# Values estimated by a neural network for materials that may not exist (not calculations)

[ML-r²SCAN] non-crystalline Si–Hf–B–O (26.3 at.% Si, 5.1 at.% Hf, 2.4 at.% B and 66.3 at.% O) (remark: a learned potential made the glass): low-frequency dielectric constant = 4.9